Estimates for ideal, clean interfaces

Q: What does ML-estimated r²SCAN+rVV10 give for Fm-3m Co2MnSi(111) on I41md NbAs(103)?
A: The ideal work of separation (W_sep) is 3.3 J/m^2.

Task: estimate the ML-estimated r²SCAN+rVV10 result for Cmcm ZrGe2(010) on R-3 MnTiO3(01-12) (remark: this method failed a lab check: work of separation).
Answer: ideal work of separation (W_sep) 2.3 J/m^2

Task: estimate the ML-estimated r²SCAN+rVV10 result for P4/mmm CuAu(001) on Pnna BiNbO4(010) (remark: this method failed a lab check: work of separation).
Answer: ideal work of separation (W_sep) 1.2 J/m^2

Task: estimate the ML-estimated r²SCAN+rVV10 result for Cs2P3(111) (Fmmm) covered by Ti3O(0001) (P-31c) (remark: this method failed a lab check: work of separation).
Answer: ideal work of separation (W_sep) 1.8 J/m^2

Task: estimate the ML-estimated r²SCAN+rVV10 result for RbNdSe2(10-14) (R-3m) covered by KErTe2(10-14) (R-3m).
Answer: ideal work of separation (W_sep) 0.9 J/m^2

Q: What does ML-estimated r²SCAN+rVV10 give for InI(001) (Cmcm) covered by V5Si3(110) (I4/mcm) (remark: this method failed a lab check: work of separation)?
A: The ideal work of separation (W_sep) is 1.6 J/m^2.

Task: estimate the ML-estimated r²SCAN+rVV10 result for Tm(10-10) (P63/mmc) covered by Zr3Al3C5(0001) (P63/mmc).
Answer: ideal work of separation (W_sep) 3.1 J/m^2

Q: What does ML-estimated r²SCAN+rVV10 give for Ta2N(10-10) (P-31m) covered by Zr(10-10) (P63/mmc)?
A: The ideal work of separation (W_sep) is 4.6 J/m^2.

Task: estimate the ML-estimated r²SCAN+rVV10 result for CaSnO3(001) (Pnma) covered by Na2Se(110) (Fm-3m).
Answer: ideal work of separation (W_sep) 0.9 J/m^2

Q: What does ML-estimated r²SCAN+rVV10 give for Tl(0001) on N-ended Ti3AlN(001) (remark: this method has passed no lab check, and failed one on pairs that react)?
A: The separation work is 1.2 J/m^2.

Q: What does ML-estimated r²SCAN+rVV10 give for Fm-3m K2Te(111) on R-3 La4Ti3O12(0001)?
A: The ideal work of separation (W_sep) is 1 J/m^2.

Task: estimate the ML-estimated r²SCAN+rVV10 result for I4/mmm Hf3Te2(001) on F-43m CdS(100) (remark: this method failed a lab check: work of separation).
Answer: ideal work of separation (W_sep) 0.3 J/m^2

Q: What does ML-estimated r²SCAN+rVV10 give for V2AlC(0001) (P63/mmc) covered by Ta(100) (Im-3m)?
A: The ideal work of separation (W_sep) is 4.5 J/m^2.

Task: estimate the ML-estimated r²SCAN+rVV10 result for Ir(100) (Fm-3m) covered by Nb3Sn(110) (Pm-3n).
Answer: ideal work of separation (W_sep) 5.9 J/m^2

Task: estimate the ML-estimated r²SCAN+rVV10 result for TiAl(101) on SrO(110) (remark: this method failed a lab check: a work of adhesion's change between two substrates).
Answer: separation work 2.1 J/m^2

Task: estimate the ML-estimated r²SCAN+rVV10 result for Pd(111) on ZrC(110) (remark: this method has passed no lab check, and failed one on pairs that react).
Answer: separation work 4.5 J/m^2

Q: What does ML-estimated r²SCAN+rVV10 give for OsAl2(101) (I4/mmm) covered by PdSb2(111) (Pa-3) (remark: this method failed a lab check: work of separation)?
A: The ideal work of separation (W_sep) is 2.8 J/m^2.

Task: estimate the ML-estimated r²SCAN+rVV10 result for P63/mmc TaS2(0001) on Fm-3m TbAs(100).
Answer: ideal work of separation (W_sep) 1 J/m^2

Q: What does ML-estimated r²SCAN+rVV10 give for LaAsTe(101) (Pnma) covered by W(110) (Im-3m) (remark: this method failed a lab check: work of separation)?
A: The ideal work of separation (W_sep) is 1.9 J/m^2.

Task: estimate the ML-estimated r²SCAN+rVV10 result for ZrAl3(001) (I4/mmm) covered by IrO2(110) (P42/mnm).
Answer: ideal work of separation (W_sep) 4.2 J/m^2

Task: estimate the ML-estimated r²SCAN+rVV10 result for CaH2(001) (Pnma) covered by SrMg(110) (Pm-3m) (remark: this method failed a lab check: work of separation).
Answer: ideal work of separation (W_sep) 1 J/m^2

Q: What does ML-estimated r²SCAN+rVV10 give for P63/mmc Nb4AlC3(0001) on P63/mmc AlTi4N3(0001)?
A: The ideal work of separation (W_sep) is 4.8 J/m^2.

Q: What does ML-estimated r²SCAN+rVV10 give for Nb5N6(10-10) (P63/mcm) covered by TiSi2(010) (Cmcm)?
A: The ideal work of separation (W_sep) is 4.3 J/m^2.

Task: estimate the ML-estimated r²SCAN+rVV10 result for CdS(110) (F-43m) covered by CoAl(110) (Pm-3m) (remark: this method failed a lab check: work of separation).
Answer: ideal work of separation (W_sep) 1.7 J/m^2